Estimates, from a fitted model

# ML-estimated stiffness coefficient C11 [GPa]; ML-estimated atomic volume [Å^3]
RbNaSO4: 64 14.9
Mo3Sb5.54Te1.46: 180 22
NiRu3: 440 13.0
Ir0.4Ag0.6: 280 15.8
Na0.9K0.1Br: 40 28
HgBi6Pd2Se12: 66 27
Ni0.66Ir0.34Si: 300 12.7
Zn2SiNi3O7: 240 10.1
Te0.8S0.2 (P63/mmc): 36 31
GdVSn: 120 23
Mg0.95Mn0.05H2O2: 150 8.2
ordered Ag2Te0.5S2.5: 68 21
TiFeSi3: 290 13.4
MoSi2.005Ge0.062: 400 13.4
MgSn: 69 24
GdRhAl4Ge2: 170 18.7